Formula & Space group & Case & Method & Remark & Result \\
\hline
AgMg (110)/rutile-type TiO$_2$ (101) & - & - & ML-r2SCAN+rVV10 & this method failed a lab check & W$_{sep}$ 1.37 J m⁻² \\
Bi$_3$InSe$_6$ & R3m, No. 160 & (0001) face & ML-r2SCAN+rVV10 & - & γ$_{surf}$ 0.15 J m⁻² \\
Si$_{0.0625}$Ge$_{0.9375}$/ZnSe heterojunction, coherently strained to (110)-oriented Ge & - & - & ML-HSE06 + SOC & this method failed a lab check & conduction-band offset (ZnSe minus Si$_{0.0625}$Ge$_{0.9375}$) 0.05 eV \\
SrCu2SnSe4 & Ama2 & - & ML-r2SCAN, without spin-orbit coupling, averaged at 300 K, over all directions & - & average hole effective mass 0.98 m_0 \\
amorphous Be53Sb43Ti4 oxynitride with 21% N & - & - & an ML model of a learned potential & - & volumetric mass density 4.42 g/cm3 \\
SrPt2As2 & I4/mmm & - & ML-r²SCAN & - & room-temperature resistivity 51 μΩ-cm \\
Be$_2$Sn$_2$AsN$_3$ & C2, No. 5 & $\mathrm{Zn_{Be}}$ & ML-r2SCAN with HSE06 band edges & further charges may be stable & (+/0) donor level above the valence band 0.01 eV \\
Zr$_{0.6}$Dy$_{0.4}$O$_{1.8}$ deposited on 4H-SiC & - & - & ML-r2SCAN with hybrid band edges & a learned potential made the glass; this method failed a lab check; 4f levels left out & electron tunneling barrier 0.27 eV \\